CsCa3Zn7As7 (Amm2, orthorhombic) | ML-r²SCAN | vib. free energy (298 K) -36 meV/atom
Pd2Mn2SnO8 (C2/m, monoclinic) | ML-r²SCAN+U | vib. free energy (298 K) 46 meV/atom
Sr5Sb3Ir2Rh5O30 (P1, triclinic) | ML-r²SCAN | vib. free energy (298 K) 38 meV/atom
ordered LiSn0.5Si0.5S2 (I-42m, tetragonal) | ML-r²SCAN | vib. free energy (298 K) 4 meV/atom
KCO2F3 (P21/c, monoclinic) | ML-r²SCAN | vib. free energy (298 K) 37 meV/atom
Mn2HgSnTe2S2 (C2, monoclinic) | ML-r²SCAN+rVV10 | vib. free energy (298 K) -50 meV/atom
W3Rh (Pm-3n, cubic) | ML-r²SCAN | vib. free energy (298 K) -28 meV/atom
RhFe5 (F-43m, cubic) | ML-r²SCAN | vib. free energy (298 K) -3 meV/atom